Machine-learning estimates for possibly hypothetical materials (not simulated directly)

According to ML-DFT-r2SCAN, Na2LaAcSe4 (Pca21) (at 300 K) has an isotopically pure κph of 1.46 W/mK.